Q: What does ML-r2SCAN give for Pd2ZnAl8 (C2/m)?
A: The E_form is -0.33 eV/atom.